Crystal	Space group	Method	Absorptive part of the interband relative permittivity at 1.25 eV
cubic Ir$_4$O$_{17}$Sr$_7$	#225	ML-r2SCAN	3.89
orthorhombic Al$_4$Ga$_6$Hf$_4$Mn$_5$Y	#71	ML-r2SCAN	30.1
hexagonal BeSiTh	#194	ML-r2SCAN	22.5
orthorhombic GeInRh	#62	ML-r2SCAN	24.8
tetragonal As$_2$Pa	#129	ML-r2SCAN	16.8
trigonal Ga$_2$LaMgPt$_2$	#164	ML-r2SCAN	18.8
monoclinic Be$_{10}$Co$_9$Fe$_5$	#8	ML-r2SCAN	26.0
hexagonal Cd$_2$Cu$_4$Ge$_2$Hg	#189	ML-r2SCAN	37.0
tetragonal GaPdTa$_2$	#129	ML-r2SCAN	30.5
hexagonal CaHfIr	#194	ML-r2SCAN	14.4
HfY3Cu2	P4mm	ML-r2SCAN	26.2
monoclinic BGeRuZr$_2$	#12	ML-r2SCAN	22.7
hexagonal IrPdRh	#189	ML-r2SCAN	60
hexagonal ordered Ba$_{0.5}$Ca$_{0.5}$GaSn	#194	ML-r2SCAN	15.6
Sr2Ag5	Ibam	ML-r2SCAN	24.3
monoclinic AgRbZn$_4$	#12	ML-r2SCAN	25.0
cubic Ca$_3$RhSr	#221	ML-r2SCAN	15.1
tetragonal HfTi$_2$Zn$_9$	#123	ML-r2SCAN	23.7
tetragonal CaTaZr	#129	ML-r2SCAN	29.8
tetragonal AuBa$_3$In$_7$PdSi$_2$	#123	ML-r2SCAN	30.0
orthorhombic Fe$_{56}$MgNi$_3$Rh$_4$	#24	ML-r2SCAN	26.4
tetragonal SiTiZn$_2$	#123	ML-r2SCAN	15.1
tetragonal F$_{48}$Mo$_7$Ta	#87	ML-r2SCAN	0.171
cubic AuMn$_5$S$_8$	#216	ML-r2SCAN	10.2
hexagonal Al$_3$Ni$_2$Zr	#191	ML-r2SCAN	21.9
monoclinic Au$_4$Ni$_3$Zn$_2$	#12	ML-r2SCAN	24.9
tetragonal Hf$_2$In$_2$Ni$_2$PtTi	#123	ML-r2SCAN	23.4
orthorhombic Ca$_3$Ge$_7$Rh$_2$	#65	ML-r2SCAN	28.1
cubic TiV$_2$	#225	ML-r2SCAN	33.4
trigonal AlAu$_2$Ni	#157	ML-r2SCAN	22.1
LuCu2Ba	Fm-3m	ML-r2SCAN	9.3
cubic Mg$_3$Mo	#221	ML-r2SCAN	19.7